The following values are all machine-learning estimates of the named functional's results, rather than calculations or measurements. Some random noise has been added.

Property: binding energy Eb (positive = bound) for neutral pair from neutral constituents; system: Hf on Ge's site next to interstitial Zr in zinc-blende SiGe (F-43m, an ordered alloy); estimated HSE06 value: about 1.42 eV.
If you need the segregation energy (best interface site versus semiconductor bulk, negative values favour pile-up) for a single vanadium interstitial at the buried interface of V₅Si₃ (relaxed from COD 1539602)-covered SiGe (110) (remark: an idealized interface), estimated r2SCAN gives -3.4 eV.
System: an overlayer of Sb (0001) on cubic perovskite-structured KMgF₃ (110) with 4.5 Ti atoms per square nanometre at the buried interface (remark: not checked against measurements); functional: estimated r2SCAN; work of separation (relaxed separated slabs minus the joined interface, per unit area, with the impurity on its preferred side): 0.2 J/m².
Turning to the Ta (110)/ZrO₂ (001) (tetragonal zirconia type) interface with a sheet density of 3.9e14 Cl atoms per cm² (remark: this method failed a lab check: a work of adhesion's change between two substrates), the estimated r2SCAN+rVV10 film-substrate work of separation (including relaxation, with the impurity remaining on the surface where it is more stable) amounts to 0.7 J/m².
With the estimated r2SCAN functional, the relaxed separation work (lower of the values for leaving the impurity on the film or on the substrate) for B-type pentoxide-structured Ta₂O₅ (111) coated with In (101), with 5.0 atoms/nm² of O at the boundary (remark: not checked against measurements) works out to 1.06 J/m².
For interstitial W attached to a vacancy with four Al on neighbouring lattice sites in α-Ge, we find the estimated HSE06 trap binding energy (last interstitial only, all species neutral, positive if trapped) to be 2.6 eV.
For substitutional Br on the As site adjacent to substitutional S on the As site in CuAu-I ordered InGaAs2 (compositionally ordered alloy), estimated HSE06 gives the pair binding energy (neutral defects, positive = bound) as -0.32 eV.
With the estimated HSE06 functional, the complex binding energy (isolated defects minus complex) for neutral pair from neutral constituents for the Ta(i)–Na(i) complex in tetragonal SrTiO3 works out to about 0.49 eV.
The estimated HSE06 value of the binding energy of the complex for neutral pair from neutral constituents (positive means attraction) for the Cl_{O}–P_{O} pair in cuprite red copper oxide is 2.1 eV.
In the estimated r2SCAN description of Mg on the Si sublattice in the interfacial region of Y₃Si₅ (AlB2 type with ordered vacancies)/SiGe (100) (remark: an idealized interface), the interface segregation energy (referenced to the dopant inside the semiconductor, negative if the best interface site attracts it) is about -2.2 eV.
Going by estimated r2SCAN, the interfacial segregation energy (energy at the preferred interface site, taking the semiconductor interior as zero) for a substitutional Se atom at the buried interface of ScSi-covered Ge (100) (remark: an idealized interface) should be -2.60 eV.
Question: For the TiGa₃/Si (100) heterointerface hosting C on the Si sublattice (remark: an idealized interface), what is the interface segregation energy (lowest-energy interface site minus semiconductor bulk site) in estimated r2SCAN? Answer: -0.21 eV.
The short answer is that the estimated r2SCAN best-site segregation energy for the Zr_i defect at the plane of contact between Ti and Si (110) (remark: an idealized interface) is about -2.4 eV.
Density functional theory with estimated r2SCAN puts the energy of segregation (dopant at the optimal interface site minus dopant in the semiconductor) for the Mo/Ge (110) interface with substitutional In on the Ge site (remark: an idealized interface) at -1.5 eV.
